Estimates for ideal, clean interfaces

Calculations on orthorhombic MoP2(111) on tetragonal Pd4Se(110) with surrogate r2SCAN+rVV10 yield a work of separation of 3.07 J/m².